Rough figures, taken from calculations and perturbed at random.

The segregation energy (from the interior of GaAs) obtained with approximate HSE06 for an interstitial hydrogen atom at the interface of Al$_{0.5}$Ga$_{0.5}$As grown on (001)-oriented GaAs (1.56×10¹⁴/cm²) is about -0.07 eV.
Density functional theory with approximate r²SCAN puts the segregation energy (from the interior of In0.25Ga0.75As) for Mg substituting for Ga or In at the In$_{0.25}$Ga$_{0.75}$As/GaAs(001) interface (1.56×10¹⁴/cm²) at about 0.13 eV.
Going by approximate r²SCAN, the segregation energy (from the interior of Si) for Cu as an interstitial at the interface of Ge on Si(110) (0.8×10¹⁴ per cm²) (remark: another sort of site lies lower) should be 0.00 eV.
For H (interstitial) at the boundary between the Si$_{0.75}$Ge$_{0.25}$ layer and the underlying Si(110) (1.19×10¹⁴/cm²) (remark: the alloy is an ordered stand-in), the segregation energy (from the interior of Si) expected from approximate HSE06 is 0.1 eV.
